1. Cu2GaGePS3 [Cm], P migration by the interstitial mechanism, charge: 2, path: the easiest: ML-HSE06 on a learned potential's paths migration barrier 0.66 eV
2. Zr3AgCu2 [P4mm, #99], V_Zr migration, path: the easiest: ML-r2SCAN on a learned potential's paths migration barrier 0.70 eV
3. InTi7Se8 [Fm-3m], Se migration by the vacancy mechanism, path: the easiest: ML-r2SCAN on a learned potential's paths migration barrier 1.49 eV
4. Br4Se3 [Pnnm, #58], interstitial Se diffusion, path: the easiest: ML-r2SCAN+rVV10 on a learned potential's paths migration barrier 0.54 eV